ML estimates for known or invented materials (not first-principles results).

ZnAg4Al2 [I4/mmm], (110) surface by ML-r2SCAN → adsorption energy of H by r2SCAN 0.01 eV
ScGe<sub>2</sub> [Fddd], Ge vacancy (V<sub>Ge</sub>) diffusion, path: the easiest by ML-r2SCAN on a learned potential's paths → migration barrier 0.19 eV